ML-r2SCAN+U and HSE06 predicts that tetragonal uranium tin sulfide USnS4 (I4_1/amd, #141) has an ε_inf of 8.1.

ML-r2SCAN+rVV10 gives a monoclinic KSrCaYTe4(001) slab (P2/m, #10) a surface formation energy of 0.54 J m-2.

ML-r2SCAN with HSE06 band edges gives HfNi2Si2 in contact with SiGe(100) (remark: this method failed a lab check) an electron injection barrier of 0.72 eV.

ML-r2SCAN predicts that hexagonal Pd-Cu-Sn compound PdCu6Sn (P-6m2, #187) has a bare plasma frequency ωpl of 5.85 eV.

ML-r2SCAN predicts that monoclinic CsGeSbS4 (P2_1, #4) (temperature: 300) has a r2SCAN-BTE orientationally averaged lattice thermal conductivity at 300 K in the isotopically pure limit of 0.58 W/m·K.

ML-r2SCAN+rVV10 predicts that monoclinic C17H8Br2O3 (C2/c, #15) has an estimated bandgap of 2.35 eV.

an ML model of a dielectric-dependent hybrid + SOC predicts that the PbZr0.75Ti0.25O3/BiGa0.75In0.25O3 interface, pseudomorphic on Ba0.5Pb0.5TiO3(001) (remark: this method failed a lab check) has a valence-band offset (PbZr0.75Ti0.25O3 minus BiGa0.75In0.25O3) of 0.05 eV.

ML-HSE06 gives F on O's site in AuAsO4 (C2/c) (remark: further charges may be stable) an E(+1/0) - E_VBM of 1.86 eV.

ML-r2SCAN predicts that monoclinic Cr-Co compound Cr2Co3 (C2/m, #12) has a bare plasma frequency ωpl of 2.65 eV.

ML-r2SCAN gives a monoclinic samarium actinium zinc oxide SmAcZn2O5(010) slab (Cc, #9) a surface formation energy of 1.12 J m-2.

ML-r2SCAN predicts that Ba2TeS (R3m) has a static relative permittivity of 12.7.

ML-r2SCAN gives TcSb/hafnium oxide (remark: a learned potential made the glass) an unrelaxed work of separation of 0.21 J m-2.

ML-r2SCAN+rVV10 predicts that triclinic TiC6H2O4N2·2H2O (P-1, #2) (remark: without LO-TO splitting) has an ω_max(Γ) of 3481 cm^-1.

ML-r2SCAN+rVV10 with HSE06 band edges gives barium nickelate (11-20) with a titanium disilicide (001) (Fddd) overlayer (remark: this method failed a lab check) an electron injection barrier of 0.44 eV.

an ML model of the study of adsorption in HSE06 (starting from r2SCAN's structures) gives a rhombohedral Fe-Co compound FeCo6(0001) slab (R-3, #148) a hybrid-DFT (HSE06) adsorption energy for *S of -2.04 eV.

ML-r2SCAN gives rhombohedral Zn7Ge(O2)8 (R-3, #148) a bulk modulus B of 169 GPa.

ML-r2SCANh gives trigonal calcium tantalum oxide Ca5Ta4O15 (P-3c1, #165) (remark: without LO-TO splitting) an ω_max(Γ) of 901 cm^-1.

ML-r2SCAN+rVV10 with HSE06 band edges gives N on S's site in HfS3 (Cmcm) (remark: further charges may be stable) an E(0/−1) - E_VBM of 1.04 eV.

ML-r2SCAN+rVV10 gives amorphous (ZrO2)0.84(HfO2)0.16 (remark: a learned potential made the glass) a density (d) of 6.17 g/cm^3.

ML-r2SCAN predicts that monoclinic copper titanium oxide Cu2Ti2O5 (Cm, #8) has a modulus of rigidity (G) of 35.0 GPa.

ML-r2SCAN gives MgPt2Zn3 (P6/mmm) an E_form of -0.56 eV/atom.

ML-HSE06 gives an O vacancy (V_O) in orthorhombic strontium titanium oxide SrTiO3 (Pnma, #62) (remark: further charges may be stable) an E(+1/0) - E_VBM of 3.65 eV.

ML-r2SCAN gives Sc3Si5 on AlP(001) an energy per unit interface area of 0.38 J m-2.

ML-r2SCAN gives orthorhombic O3Ba5 (Cmmm, #65) an estimated bandgap of 0.00 eV.

ML-RPBE predicts that the (310) surface of MgHfPdPt (F-43m) has a RPBE adsorption energy of S of -2.26 eV.

ML-HSE06 + SOC gives the AlGaAs (81.25% Al)/Al0.6875Ga0.3125As0.5625P0.4375 interface, pseudomorphic on GaAs(001) (remark: this method failed a lab check) a conduction-band offset (Al0.6875Ga0.3125As0.5625P0.4375 minus Al0.8125Ga0.1875As) of -0.14 eV.

ML-r2SCAN gives hexagonal Cu-Au-Zn compound Cu2Au3Zn3 (P-62m, #189) an E_form of -0.13 eV/atom.

ML-r2SCAN+rVV10 predicts that hexagonal Pd2AsSe (P-6m2, #187) has an estimated bandgap of 0.00 eV.

ML-r2SCAN+rVV10 predicts that tetragonal Ba8Sb4H2O (I4/mmm, #139) has a hole mass of 0.42 m0.

ML-r2SCAN+U gives Na2Ni23O24 (R-3m) a bulk modulus B of 196 GPa.

ML-r2SCAN+D3 predicts that amorphous Ga16Ge24S60 (remark: a learned potential made the glass) has an estimated bandgap energy with band tails omitted of 2.19 eV.

ML-r2SCAN with HSE06 band edges predicts that H at an interstitial site (H_i) in monoclinic Ba2B4Se13 (P2_1/c, #14) (Δμ at the growth limit of lowest defect ΔHf) (remark: further charges may be stable) has a ΔHf (EF = E_VBM + Eg/2) of 1.12 eV.